* (01-15) Sn3MgGe4Te8 surface in R3m: ML-r²SCAN+rVV10 surface energy σ 0.39 J m-2
* W3Al2Tc in P4132, (111) surface: ML-r2SCAN surface energy σ 2.76 J m-2
* Ca3La10AlPd12Au24 in P1, (100) surface: ML-r2SCAN surface energy σ 0.92 J m-2
* (10-10) Ni6AgS8 surface in R-3: ML-r²SCAN+rVV10 surface energy σ 0.75 J m-2
* (01-12) Al3ZnY2 surface in R-3m: ML-r2SCAN surface energy σ 1.41 J m-2
* (10-12) Ir2Ge3 surface in P-3m1: ML-r2SCAN surface energy σ 0.80 J m-2
* La4Y2SnSe2S3 in C2/m, (101) surface: ML-r2SCAN surface energy σ 0.62 J m-2
* (20-21) Nb4CO3 surface in P-6m2: ML-r2SCAN surface energy σ 2.14 J m-2